ML estimates (not simulated directly)

Compound	Symmetry	System	Functional	Average lattice thermal conductivity κ_L at room temperature without isotope scattering (Boltzmann transport equation, r2SCAN) [W m-1 K-1]
K5Na2Li3Pu5S15	Cmcm	-	ML-r²SCAN+rVV10	1.56
MgCd2ZnS4	I-42m	temperature: 300	ML-r²SCAN+rVV10	8.7